Lu7YO4 [#160] | ML-DFT (r2SCAN) | room-temperature resistivity: 103 μΩ-cm
W2Ba2N5 [#12] | ML-DFT (r2SCAN) | room-temperature resistivity: 133 μΩ-cm
Al5Cu3Y2 [#99] | ML-PBEsol+SOC | room-temperature resistivity: 14.3 μΩ-cm
Au4Sn2Ga3In4Ba [#187] | ML-DFT (r2SCAN) | room-temperature resistivity: 26.1 μΩ-cm
FeCoB [Pnma] | ML-DFT (r2SCAN) | room-temperature resistivity: 22.2 μΩ-cm
YNi2CuZn2 [Cmmm] | ML-DFT (r2SCAN) | room-temperature resistivity: 11.2 μΩ-cm
Sr3Zr2N2 [I4/mmm] | ML-DFT (r2SCAN) | room-temperature resistivity: 28.4 μΩ-cm
LuMo3Be4Fe3Si [P-6m2] | ML-DFT (r2SCAN) | room-temperature resistivity: 81 μΩ-cm
WIn2CuO4 [#14] | ML-DFT (r2SCAN) | room-temperature resistivity: 33.6 μΩ-cm
SnTa [#198] | ML-PBEsol+SOC | room-temperature resistivity: 27.8 μΩ-cm
Rb16Na2Mg3Ti6 [I4/mmm] | ML-DFT (PBEsol) | room-temperature resistivity: 64 μΩ-cm
Sn5Rh2 [#15] | ML-PBEsol+SOC | room-temperature resistivity: 48 μΩ-cm
AlFe5Pd13 [Im-3m] | ML-DFT (PBEsol) | room-temperature resistivity: 8.6 μΩ-cm
Ir5Hf4Y [#123] | ML-DFT (r2SCAN) | room-temperature resistivity: 22.4 μΩ-cm
AuSc9Y8N8 [#187] | ML-DFT (r2SCAN) | room-temperature resistivity: 74 μΩ-cm
Au2Sn3Co2Fe3Ga10 [#12] | ML-DFT (PBEsol) | room-temperature resistivity: 72 μΩ-cm
Ir6NiCa [#123] | ML-DFT (PBEsol) | room-temperature resistivity: 40.6 μΩ-cm
SnAl3V12 [#47] | ML-DFT (r2SCAN) | room-temperature resistivity: 186 μΩ-cm
IrIn3 [P42/mnm] | ML-DFT (r2SCAN) | room-temperature resistivity: 75 μΩ-cm
TaB12 [Fm-3m] | ML-DFT (r2SCAN) | room-temperature resistivity: 24.7 μΩ-cm
Bi6MgHf18Sr2 [#65] | ML-DFT (r2SCAN) | room-temperature resistivity: 103 μΩ-cm
Cu2Y8S [#12] | ML-DFT (PBEsol) | room-temperature resistivity: 136 μΩ-cm
Ni3Sb2Y2 [#8] | ML-DFT (r2SCAN) | room-temperature resistivity: 53 μΩ-cm
Cr4S3 [#160] | ML-DFT (r2SCAN) | room-temperature resistivity: 161 μΩ-cm
NiAl7Zr9O7 [#187] | ML-DFT (r2SCAN) | room-temperature resistivity: 85 μΩ-cm
Zr5Se4 [#87] | ML-DFT (PBEsol) | room-temperature resistivity: 86 μΩ-cm
Sc4SiIr2S6 [#25] | ML-DFT (r2SCAN) | room-temperature resistivity: 48 μΩ-cm
Al3Zn2Ba4 [#12] | ML-DFT (PBEsol) | room-temperature resistivity: 112 μΩ-cm
dyscrasite (Ag3Sb) [#25] | ML-PBEsol+SOC | room-temperature resistivity: 17.0 μΩ-cm
Ac7Ag3Ge14Ir7Au13 [#107] | ML-DFT (r2SCAN) | room-temperature resistivity: 55 μΩ-cm
Zr3MnN [Pmma] | ML-DFT (r2SCAN) | room-temperature resistivity: 94 μΩ-cm
Pt2La [#227] | ML-DFT (r2SCAN) | room-temperature resistivity: 30.2 μΩ-cm